Surrogate-model predictions

Task: estimate the ML-r²SCAN+rVV10 result for Pm-3m LaZn(100) on Pnma CsPbBr3(010) (remark: this method failed a lab check: work of separation).
Answer: interfacial work of separation 1.47 J/m²

Task: estimate the ML-r²SCAN+rVV10 result for CaP(10-10) (P-62m)/RbErO2(10-14) (R-3m).
Answer: interfacial work of separation 0.92 J/m²

Q: What does ML-r²SCAN+rVV10 give for La(111) (Fm-3m)/LaMg(110) (Pm-3m)?
A: The interfacial work of separation is 1.69 J/m².

Task: estimate the ML-r²SCAN+rVV10 result for PdTe(0001) (P6_3/mmc)/Ni3Se2(10-11) (R32).
Answer: interfacial work of separation 1.26 J/m²

Task: estimate the ML-r²SCAN+rVV10 result for PtIn2(111) (Fm-3m)/HfTe2(0001) (P-3m1).
Answer: interfacial work of separation 0.56 J/m²

Q: What does ML-r²SCAN+rVV10 give for GdTaO4(11-1) (P2/c)/Ba2ZrS4(001) (I4/mmm)?
A: The interfacial work of separation is 0.63 J/m².

Task: estimate the ML-r²SCAN+rVV10 result for P63/mmc GaSe(0001) on F-43m ZnS(111)A.
Answer: interfacial work of separation 0.23 J/m²

Task: estimate the ML-r²SCAN+rVV10 result for MnGa(001) (P4/mmm)/PbTi3O7(001) (P2_1/m) (remark: this method failed a lab check: work of separation).
Answer: interfacial work of separation 2.04 J/m²